Rough figures, taken from calculations and perturbed at random

## sapphire (Al2O3), Ge on Al's site next to Zn on Al's site
approximate HSE06 results
remark: some electrons of Ge_Al–Zn_Al(-4) may be the host's own; Ge_Al–Zn_Al(-4) may not be converged; some electrons of Ge_Al(-3) may be the host's own
binding energy (positive if they attract) (Fermi level at the conduction band's bottom): -0.78 eV